Learned estimates of DFT results for known or invented materials.

We ran ML-r²SCAN on the (101) surface of CsH2PO4 in P21 and found that its VBM depth below vacuum is 6.4 eV.